A fitted model's guesses for known or invented materials (not first-principles results)

When the point defect Pd<sub>In</sub> in Ba<sub>3</sub>InSe<sub>4</sub>Br (space group I4/mcm) is calculated with ML-hybrid DFT (HSE06) (remark: further charges may be stable), the (−/0) defect level above the top of the valence band is 1.1 eV.